ML-HSE06 + SOC predicts that the Si1−xGex (x = 0.25)/AlAs0.4375P0.4375Sb0.125 heterojunction, strained to Si0.84375Ge0.15625 (001) (remark: this method failed a lab check) has a ΔE_v (Si0.75Ge0.25 relative to AlAs0.4375P0.4375Sb0.125) of 0.2 eV.